Read every value below as a machine-learned estimate of what the stated method would give, not as a calculation or measurement. Some random noise has been added.

The segregation energy (minimum dopant energy over interface sites minus its energy within the semiconductor) that ML-r2SCAN meta-GGA assigns to the selenium-on-Ge substitution at the junction of a-TiO2 and Ge (001) (remark: an idealized interface; a learned potential made the glass) is -1.7 eV.
ML-HSE06 hybrid DFT predicts the E_bind (neutral pair from neutral constituents, positive = bound) for Se at the O position complexed with Sb at the Sn position in rutile SnO2 (P4_2/mnm) to be about -0.2 eV.
For Cu (111) on molybdenum disilicide-type WSi2 (001) with 1.3e15 atoms/cm² of chromium trapped beneath the film (remark: this method has passed no lab check, and failed one on pairs that react), we find the ML-r2SCAN+rVV10 relaxed work of adhesion to be about 3.95 J m⁻².
For the E$_{bind}$ (neutral defects, > 0 is attractive) of the S-Mn pair (S$_{\mathrm{i}}$–Mn$_{\mathrm{i}}$) in 2H-tungsten diselenide (P6$_3$/mmc), ML-HSE06 hybrid DFT yields 1.29 eV.
The table lists the ML-r2SCAN+rVV10 work of separation (relaxed separated slabs minus the joined interface, per unit area, with the impurity on its preferred side) for Ag (111) on delafossite-type PtCoO2 (01-12) with boron at 2.3 atoms per nm² where the two meet (remark: this method has passed no lab check, and failed one on pairs that react) as about 1.31 J m⁻².
For the vacancy-centred Be3GeV cluster in diamond cubic silicon, the ML-HSE06 hybrid DFT total complex binding energy (summed formation energies of the neutral constituents minus that of the neutral cluster) is 5.0 eV.
Method: ML-r2SCAN meta-GGA; property: segregation energy (final minus initial energy as the dopant leaves the semiconductor interior for the best interface site); structure: an interstitial boron atom where CaGe meets Ge (001) (remark: an idealized interface); value: -2.0 eV.
Note on Sc on Ge's site next to interstitial N in zinc-blende SiGe (F-43m, an ordered alloy): binding energy of the complex (neutral pair from neutral constituents, positive means attraction) with ML-HSE06 hybrid DFT is about 2.4 eV.
[ML-HSE06 hybrid DFT] The binding energy (positive if they attract) (between neutral defects) for the V_Ge–W_Ge center in diamond-cubic germanium (#227) is 1.9 eV.
Modelling a nearest-neighbor Mn$_{\mathrm{Ge}}$–Nb$_{\mathrm{i}}$ pair in zincblende Si$_{0.5}$Ge$_{0.5}$ (an ordered alloy) with ML-HSE06 hybrid DFT, one finds that the pairing energy (positive if bound) for neutral pair from neutral constituents is 2.3 eV.
Note on a complex of Bi at the Al position and Mn at the Al position in AlN: binding energy (positive if they attract) (between neutral defects) with ML-HSE06 hybrid DFT is about 1.0 eV.
Within ML-r2SCAN meta-GGA, the dopant segregation energy (best interface site relative to the semiconductor interior, negative if the interface is preferred) for interstitial carbon sitting between the a-TiZrO4 film and the Ge (001) surface (remark: an idealized interface; a learned potential made the glass) comes to -1.99 eV.
Checked the ML-HSE06 hybrid DFT binding energy (positive if they attract) (between neutral defects) for a F atom occupying a Ge lattice site next to an In atom occupying a Ge lattice site in zinc blende SiGe (No. 216, modeled as an ordered alloy) and got 1.2 eV.
Q: What is the ML-r2SCAN meta-GGA segregation energy per dopant atom for the antimony-on-Ge substitution sitting between the Tl film and the Ge (110) surface (remark: an idealized interface)? A: -1.4 eV.
What does ML-r2SCAN meta-GGA give for the segregation energy (minimum dopant energy over interface sites minus its energy within the semiconductor) of the beryllium-on-Si substitution at the junction of CuTe and Si (110) (remark: an idealized interface)? -1.51 eV.
The entry for the Zr(Ge)–Cu(i) complex in zinc-blende Si0.5Ge0.5 (ordered alloy) records the ML-HSE06 hybrid DFT pairing energy (neutral defects, energy released on pairing) as 0.6 eV.
Based on ML-r2SCAN meta-GGA, the interfacial segregation energy (energy at the preferred interface site, taking the semiconductor interior as zero) for one sodium atom in an interstitial position located at the Ge (001)/Nb5Si3 boundary (remark: an idealized interface) is estimated at -0.75 eV.
With exchange and correlation described by ML-r2SCAN meta-GGA, the dopant segregation energy (positive if the dopant prefers the semiconductor interior to every interface site) for an extra lithium atom between lattice sites in the interfacial region of VPt2/Si (110) (remark: an idealized interface) is about -0.9 eV.
